Estimates for ideal, clean interfaces

crystal; method; remark; work of separation [J/m²]
Pm-3m PbTiO3(100) on I-42m Cu2CdSiTe4(001); ML-r2SCAN+rVV10; -; 0.63
cerium (001)/TiAl-terminated Ti₃AlC (111); ML-r2SCAN+rVV10; this method has passed no lab check, and failed one on pairs that react; 2.79
cubic ZrMo₂ (110) grown on orthorhombic magnesium silicon nitride (010); ML-r2SCAN+rVV10; this method failed a lab check: work of separation; 2.59
P4/mmm CuAu(001) on Pn-3m SiC2N4(100); ML-r2SCAN+rVV10; this method failed a lab check: work of separation; 1.67
Im-3m W(110) on Pnnm In4Te3(010); ML-r2SCAN+rVV10; this method failed a lab check: work of separation; 1.24
Fm-3m Pd(111) on R-3m SrNiF6(11-20); ML-r2SCAN+rVV10; this method failed a lab check: work of separation; 1.35
Fm-3m NiSi2(110) on F-43m BP(110); ML-r2SCAN+rVV10; this method failed a lab check: work of separation; 2.39
trigonal SrMg₂Sb₂ (0001) grown on hexagonal manganese telluride (0001); ML-r2SCAN+rVV10; -; 0.48
cubic dysprosium dihydride (111) grown on titanium disilicide (010) (Fddd); ML-r2SCAN+rVV10; -; 1.89
rhodium (001)/ditungsten boride (101); ML-r2SCAN+rVV10; this method has passed no lab check, and failed one on pairs that react; 6
rhombohedral TlErS₂ (0001) grown on hexagonal zinc sulfide (0001)A [4H polytype]; ML-r2SCAN+rVV10; -; 0.39
Im-3m Fe(110) on F-43m ScNiBi(110); ML-r2SCAN+rVV10; this method failed a lab check: work of separation; 2.84